Estimated by a model fitted to DFT

Calculations on Ga on W's site next to interstitial H in 2H-WS2 in P63/mmc with ML-predicted HSE06 yield a complex binding energy, Ga_W(-2) + H_i(0) → Ga_W–H_i(-2) of 1.62 eV.
Calculations on a complex of Al substituting for Ga and an interstitial vanadium atom in monoclinic Ga<sub>2</sub>O<sub>3</sub> with surrogate HSE06 hybrid DFT (remark: shallow levels aren't counted) yield a (+1/0) CTL above the VBM of 3.95 eV.
With estimated HSE06, we obtain for substitutional S on the O sublattice paired with a N atom at an interstitial site in wurtzite ZnO in P63mc (remark: shallow levels aren't counted) a +2/+1 level relative to the VBM of 0.57 eV.
Calculations on the 1NN complex of S on the O sublattice with Sb on the Si sublattice in alpha-quartz SiO2 in P3221 with ML-estimated HSE06 (remark: shallow levels aren't counted) yield a thermodynamic +3/+1 level above the valence band of 0.06 eV.
With estimated HSE06, we obtain for a complex of the Be interstitial and Nb at a site normally held by Hf at nearest-neighbour separation in monoclinic HfO2 a binding energy (positive if they attract) (Nb_Hf(-1) + Be_i(-2) → Nb_Hf–Be_i(-3)) of 0.14 eV.
With estimated HSE06, we obtain for S on O's site next to interstitial Li in cuprite Cu2O a binding energy of the complex formed via S_O(0) + Li_i(+1) → S_O–Li_i(+1) of 0.14 eV.
Calculations on lithium replacing an aluminum atom paired with a zirconium atom occupying an aluminum site in α-Al2O3 with ML-estimated HSE06 (remark: shallow levels aren't counted) yield a transition level for +1/0 relative to the VBM of 0.85 eV.
With estimated HSE06, we obtain for a vacant O site with the Na_Zn substitutional defect as its nearest neighbour in InGaZnO4 in P2/m (an ordered alloy) a binding energy (positive if they attract) (Na_Zn(-1) + v_O(+2) → Na_Zn–v_O(+1)) of 0.87 eV.
Calculations on the Pd-on-C substitution paired with the O-on-Si substitution at nearest-neighbour distance in 4H-SiC in P63mc with surrogate HSE06 yield an energy gain upon O_Si(0) + Pd_C(0) → O_Si–Pd_C(0) of 3.04 eV.
Calculations on a complex of In replacing a Zn atom and Zr in place of one Zn atom in zinc-blende ZnSe with ML-HSE06 (remark: shallow levels aren't counted) yield a ε(+2/+1) − E_V of 1.52 eV.
Calculations on the +1 state of Cu(C) diffusing via V(C) in diamond with estimated HSE06 yield a migration barrier of 7.03 eV.
With surrogate HSE06, we obtain for the Ca_Be substitutional defect directly beside substitutional B on the Be site in bromellite (BeO) a binding energy of the complex formed via B_Be(-4) + Ca_Be(0) → B_Be–Ca_Be(-4) of 0.97 eV.
Calculations on Zr at a site normally held by Si with the H interstitial as its nearest neighbour in sinoite (Si2N2O) with surrogate HSE06 (remark: shallow levels aren't counted) yield a ε(-1/-3) − E_V of 6.52 eV.
With ML-HSE06, we obtain for a Na atom occupying a Hf site paired with a C interstitial in Hf0.5Zr0.5O2 in hafnia's polar orthorhombic form, with Hf and Zr in alternate (001) planes a binding energy (positive if they attract) (Fermi level at the host's own trapped hole's level) of 0.81 eV.
Calculations on sulfur migration by the vacancy mechanism in InP in F-43m (zinc-blende, on P's site, paired with a vacancy of P, charge -2) with ML-r2SCAN yield a long-range migration barrier of 2.44 eV.
Calculations on substitutional P on the Ge site and Mn at an interstitial site side by side in α-quartz GeO2 in P3121 with surrogate HSE06 (remark: shallow levels aren't counted) yield a transition level above valence band (+1/0) of 4.18 eV.
With estimated HSE06, we obtain for Ta substituting for In beside substitutional Si on the In sublattice in CuAu-I ordered InGaAs2 (an ordered alloy) a binding energy for E_F pinned at the conduction band's bottom of 0.01 eV.
Calculations on Al on Zr's site next to Re on Zr's site in baddeleyite (ZrO2) with estimated HSE06 (remark: shallow levels aren't counted) yield an energy of the +2/+1 transition above the valence band top of 2.43 eV.
Calculations on interstitial Ag diffusion in GaN in P63mc (wurtzite, charge +1) with ML-estimated r2SCAN yield a migration energy of 0.72 eV.
Calculations on a single O interstitial paired with Pd at a site normally held by Si at nearest-neighbour distance in silicon with estimated HSE06 yield a pair binding energy at total charge -1 of 0.48 eV.
With ML-estimated HSE06, we obtain for one Ta atom in place of a host Hf atom paired with one Se atom in place of a host O atom at nearest-neighbour distance in hafnon (HfSiO4) a pair binding energy for a Fermi level at the valence band's top of -1.23 eV.
With ML-predicted r2SCAN, we obtain for Y_i carrying total charge +1 in GaAs (zinc-blende) a migration barrier of 1.47 eV.
With surrogate HSE06, we obtain for the Ca_Al-P_Al complex in rhombohedral perovskite LaAlO3 (remark: shallow levels aren't counted) a +3/+2 level, VBM-referenced of 0.23 eV.
Calculations on a complex of a single Be interstitial and one Be atom in place of a host Y atom at nearest-neighbour separation in bixbyite Y2O3 with estimated HSE06 (remark: shallow levels aren't counted) yield a depth of the +3/+2 level below the CBM of 5.13 eV.
With ML-estimated HSE06, we obtain for C on Al's site next to Sc on Al's site in wurtzite AlN (remark: shallow levels aren't counted) a -1/-3 level, VBM-referenced of 4.97 eV.
Calculations on As replacing a Cd atom next to substitutional Mg on the Cd sublattice in zinc-blende CdTe with surrogate HSE06 yield a binding energy evaluated at the valence band's top of 0.17 eV.
Calculations on a complex of the Mn_i defect and the Si_O substitutional defect at nearest-neighbour separation in rutile TiO2 in P42/mnm with ML-HSE06 (remark: shallow levels aren't counted) yield a transition level for 0/-1 relative to the VBM of 3.06 eV.
Calculations on a single Mn atom replacing Si directly beside an extra Fe atom between lattice sites in β-Si3N4 with ML-HSE06 yield a binding energy (positive if they attract) (Fermi level at the valence band's top) of -0.16 eV.
With surrogate HSE06, we obtain for substitutional Mg on the B sublattice paired with a F atom at an interstitial site in h-BN a Fermi-level-dependent binding energy at the conduction band's bottom of 0.15 eV.
Calculations on the Sr_W-Li_i complex in bulk 2H-WSe2 with ML-predicted HSE06 yield a fixed-charge binding energy for Sr_W(-1) + Li_i(+1) → Sr_W–Li_i(0) of 0.68 eV.